Values estimated by a neural network for possibly hypothetical materials:

At the ML-GGA-PBEsol level, a (101̄0) slab of Ga₆Rh₄Ca (P6̄m2) shows a specific surface energy of 1.30 J/m².
At the ML-r²SCAN level, a (001) slab of Pd₄Y₃Ge (Pmma) shows a specific surface energy of 1.10 J/m².
According to ML-r²SCAN, a (111) slab of BeGd₂SrSe₅ (Pna2₁) has a specific surface energy of 0.62 J/m².
According to ML-r²SCAN, the (001) surface of Na3Ag3AsP (P21) has a specific surface energy of 0.45 J/m².
According to ML-r²SCAN, the (01-12) surface of GeSi3Te4 (R3m) has a specific surface energy of 0.25 J/m².
At the ML-r²SCAN level, a (010) slab of Pt₂Hf₃Mg (Pmc2₁) shows a specific surface energy of 1.68 J/m².
According to ML-r²SCAN, the (10-10) surface of Co2Ga2Sn (P-3m1) has a specific surface energy of 1.27 J/m².
At the ML-r²SCAN level, a (001) slab of Sn₃Y₃Ge₃N₁₁ (P4₃2₁2) shows a specific surface energy of 1.68 J/m².
According to ML-r2SCAN+rVV10, a (103) slab of SnPuSe (P4/nmm) has a specific surface energy of 0.87 J/m².
According to ML-r²SCAN, a (010) slab of InScTe₃ (Pnma) has a specific surface energy of 0.19 J/m².
At the ML-r²SCAN level, a (011) slab of Al₂B₃O₈H (Pnma) shows a specific surface energy of 0.88 J/m².
At the ML-r²SCAN level, the (010) surface of Sr2Ga16Au (Cm) shows a specific surface energy of 0.66 J/m².